Na6TeO6 [P4/nmm] | ML-r2SCAN | energy of the next conduction band above the lowest one 1.97 eV
GaGeS3 [P-31m] | ML-r²SCAN+rVV10 | energy of the next conduction band above the lowest one 0.75 eV
Hf4ZrTiO12 [P-62c] | ML-r2SCAN | energy of the next conduction band above the lowest one 0.01 eV
C6H4Ag2N4 [P2_1/c] | ML-r²SCAN+rVV10 | energy of the next conduction band above the lowest one 0.03 eV
Si12H13NO6 [P-1] | ML-r²SCAN+rVV10 | energy of the next conduction band above the lowest one 0.11 eV
Hg2LaPaAs4 [P2/m] | ML-r²SCAN+rVV10 | energy of the next conduction band above the lowest one 0.04 eV
Na2CaCeTe4 [P4/mmm] | ML-r²SCAN+rVV10 | energy of the next conduction band above the lowest one 0.00 eV
Li2GeI4 [R-3m] | ML-r²SCAN+rVV10 | energy of the next conduction band above the lowest one 0.49 eV
Na2CuPS4 [I-4] | ML-r2SCAN | energy of the next conduction band above the lowest one 0.46 eV
K2InGe2Au2Se8 [P-1] | ML-r²SCAN+rVV10 | energy of the next conduction band above the lowest one 0.64 eV
MgHfSiO5 [C2/c] | ML-r2SCAN | energy of the next conduction band above the lowest one 0.41 eV
Li2NdCuOSe2 [P4/nmm] | ML-r²SCAN+rVV10 | energy of the next conduction band above the lowest one 0.14 eV